Machine-learning estimates, not calculations

When the -1 state of interstitial B in HfO2 (monoclinic) is calculated with ML-predicted r2SCAN, the migration energy is 1.66 eV.
We ran surrogate HSE06 on the -1 state of Ta_In + V_In complex in In2O3 (bixbyite) and found that its activation energy for migration is 3.22 eV.
We ran surrogate HSE06 on Cd migration by the interstitial mechanism in MgO in Fm-3m (rock-salt, charge +2) and found that its migration barrier is 0.97 eV.
We ran ML-estimated r2SCAN on C_int [-2] in zinc-blende GaAs and found that its energy barrier for diffusion (excluding formation) is 1.21 eV.
When the interstitial Si atom, q = -2 in zinc-blende ZnS is calculated with ML-r2SCAN, the migration barrier is 0.98 eV.
When Si-site Mo with an adjacent Si vacancy carrying total charge 0 in SiC in F-43m (3C) is calculated with ML-estimated HSE06, the migration barrier is 5.44 eV.
We ran ML-r2SCAN on Cr(i) with charge +2 in zinc-blende CdTe and found that its migration barrier is 0.55 eV.
When the -2 state of B-site Ti with an adjacent B vacancy in BAs (zinc-blende) is calculated with estimated HSE06, the kinetic barrier to long-range diffusion is 3.77 eV.
We ran ML-predicted HSE06 on Nb_Zn bound to a nearest-neighbour Zn vacancy in charge state -2 in ZnO (wurtzite) and found that its migration energy is 1.58 eV.
When mobile interstitial Pt in the 0 charge state in zinc-blende ZnTe is calculated with ML-estimated r2SCAN, the migration barrier is 0.58 eV.
We ran ML-predicted r2SCAN on the +3 state of Cr atom at an interstitial site in diamond and found that its migration barrier is 2.05 eV.
When the interstitial In atom in charge state +3 in ZnSe in F-43m (zinc-blende) is calculated with ML-estimated HSE06, the migration barrier is 1.2 eV.
When the 0 state of mobile interstitial B in zinc-blende GaSb is calculated with ML-predicted r2SCAN, the migration barrier is 0.68 eV.
We ran estimated r2SCAN on mobile interstitial Mn [+4] in HfZrO4 in Pc (ordered ferroelectric) and found that its migration barrier is 2.37 eV.
We ran ML-predicted DFT-r2SCAN on vanadium migration by the interstitial mechanism in HfSiO4 in I41/amd (zircon-type, charge 0) and found that its migration barrier is 0.9 eV.
When interstitially diffusing Ga [+3] in garnet Y3Al5O12 is calculated with surrogate HSE06, the rate-limiting migration barrier is 0.9 eV.
We ran ML-r2SCAN on boron migration by the vacancy mechanism in Ir in Fm-3m (fcc, on Ir's site, paired with a vacancy of Ir) and found that its migration energy is 1.63 eV.
When Zn on the N site paired with a N vacancy in TaN (WC-type) is calculated with ML-estimated r2SCAN, the migration barrier is 4.69 eV.
We ran ML-estimated HSE06 on P substituting Al and migrating via a Al vacancy in the -3 charge state in α-Al2O3 and found that its activation energy for migration is 2.52 eV.
We ran ML-estimated HSE06 on Cd(i) [0] in La2O3 (hexagonal) and found that its migration energy is 0.68 eV.
We ran ML-r2SCAN on C on interstitial sites, q = -2 in Cu2O in Pn-3m (cuprite) and found that its activation energy for migration is 1.21 eV.
We ran estimated r2SCAN on interstitially diffusing P in the +3 charge state in rutile TiO2 and found that its migration barrier is 1.27 eV.
We ran estimated HSE06 on Br on interstitial sites with charge -1 in rhombohedral YOF and found that its migration enthalpy is 1.11 eV.
We ran surrogate HSE06 on interstitial Co carrying total charge +3 in YF3 (orthorhombic) and found that its kinetic barrier to long-range diffusion is 2.08 eV.
We ran ML-estimated HSE06 on Ga_Ge with a neighbouring V_Ge in charge state -5 in rutile GeO2 and found that its energy barrier for diffusion (excluding formation) is 2.55 eV.
When the Al_C–V_C complex in rock-salt TaC is calculated with ML-estimated r2SCAN, the long-range migration barrier is 4.33 eV.
We ran ML-estimated HSE06 on interstitial Fe atoms [+2] in ZrO2 (tetragonal) and found that its energy barrier for diffusion (excluding formation) is 2.18 eV.
We ran ML-predicted HSE06 on the +2 state of Si in interstitial configuration in AlN (wurtzite) and found that its migration barrier is 1.38 eV.
When interstitial gold diffusion in WSe2 in P63/mmc (bulk 2H, charge -1) is calculated with estimated HSE06, the migration barrier is 1.25 eV.
We ran estimated r2SCAN on F_Ti with a neighbouring V_Ti in TiC in Fm-3m (rock-salt) and found that its hopping barrier for long-range diffusion is 4.93 eV.
When Sn_int [+1] in WS2 in P63/mmc (bulk 2H) is calculated with ML-predicted r2SCAN, the diffusion barrier is 1.29 eV.
We ran ML-estimated r2SCAN on Co in interstitial configuration with charge 0 in GaP in F-43m (zinc-blende) and found that its migration barrier is 0.44 eV.